Neural-network predictions (not simulated directly).

| crystal | symmetry | system | functional | remark | result |
|---|---|---|---|---|---|
| FrEuO2 | P63/mmc | (0001)-oriented surface | ML-r2SCAN meta-GGA | - | γ_surf 0.41 J/m2 |
| film of a-Zr0.6Al0.4O1.8 on InP | - | - | ML-r2SCAN with hybrid band edges | a learned potential made the glass; this method failed a lab check | electron barrier height 2.46 eV |
| a-Hf0.48Ti0.46Nb0.06O2.03 | - | - | ML-r2SCAN+rVV10 | a learned potential made the glass | density 6.74 g cm⁻³ |
| amorphous In74Y26 oxide | - | - | ML-r2SCAN+rVV10 | a learned potential made the glass | Young's modulus 108 GPa |
| Ba2P2S6 | P21/c | neutral P vacancy, P-rich | ML-r2SCAN meta-GGA | - | ΔEf 3.42 eV |
| a-Se0.65Si0.19As0.16 | - | - | ML-r2SCAN meta-GGA | a learned potential made the glass | low-frequency dielectric constant 7.25 |
| NbIn4FeGe8Ru7 | P3m1 | - | ML-r2SCAN meta-GGA | - | estimated band gap 0.00 eV |
| Cu3NbS4 | P-43m | S vacancy | ML-DD-RSH-CAM | further charges may be stable | E(0/+) - E_VBM 1.44 eV |
| amorphous silicon yttrium aluminum oxynitride (Si0.93Y0.04Al0.03O1.045N0.614) | - | - | ML-r2SCAN meta-GGA | a learned potential made the glass | low-frequency dielectric constant 6.12 |
| Ca2TmInSe5 | Cmc21 | - | ML-HSE06 hybrid DFT | - | electronic part of the relative permittivity (εel) 6.42 |
| Sr21Rh8Sn7C12 | Fm-3m | - | ML-r2SCAN meta-GGA | - | ωp 1.34 eV |
| Ba22H14N8O14 | P-1 | - | ML-r2SCAN+rVV10 | - | hole eff. mass 8.2 m0 |
| La3Mg on amorphous HfSiO4 | - | - | ML-r2SCAN meta-GGA | a learned potential made the glass; this method failed a lab check | effective work function 3.67 eV |
| La3ScP4 | Cmmm | - | ML-r2SCAN meta-GGA | - | estimated band gap 0.00 eV |
| BiSBr | Pnma | - | ML-HSE06 hybrid DFT | - | electronic part of the relative permittivity (εel) 7.24 |
| NdAsO4 | I41/amd | - | ML-HSE06 hybrid DFT | - | electronic part of the relative permittivity (εel) 3.17 |